{"formula": "V4Mn3Ir", "sg": "Pmmm", "xc": "ML-r2SCAN", "enthalpy of formation [eV per atom]": -0.29}
{"formula": "monoclinic HfPdS₄", "sg": "P2/m", "xc": "ML-r2SCAN+rVV10", "enthalpy of formation [eV per atom]": -0.99}